compound; functional; remark; work of separation [J/m²]
Cu(111) on Pd2Si(10−11) (Fe2P structure); ML-r2SCAN+rVV10; this method failed a lab check; 2.76
W(110) coating on NaTaO3(001) (orthorhombic perovskite type); ML-r2SCAN+rVV10; this method failed a lab check; 1.89